Estimates, from a fitted model

For each compound: ML-estimated Debye temperature [kelvin]; ML-estimated bulk modulus B [GPa]; ML-estimated melting temperature [K]; ML-estimated atomic volume Ω [Å³ per atom]
SrCu₂As₁.₈Sb₀.₂ 238 64 1266 19.3
GeZn₂P₂ 371 71 1163 18.8
ZnInAgTe₃ 175 40 1074 31
Y₄Rh₂O 232 100 1532 21
Ti₄Os₂O 369 260 2126 13.7
CeSiAu 250 90 1644 22
F₂ 157 4.0 78.0 15.2
Cr₃Ru₇ 465 260 1890 13.3